# Approximate values from a learned model

| Compound | Space group | System | Theory | E_surf [J/m²] |
|---|---|---|---|---|
| Zr-Ru-Al compound Zr6Ru7Al16 | Fm-3m | (111) slab | ML-r²SCAN+rVV10 | 2.1 |
| Li4MgGe | P6/mmm | (20-21) surface | ML-r²SCAN | 0.7 |
| Mn3Te2As6Cl8(010) slab | P-1 | - | ML-r²SCAN+rVV10 | 0.2 |
| Ru4As5O18 | P42/mnm | (210) surface | ML-r²SCAN | 1.0 |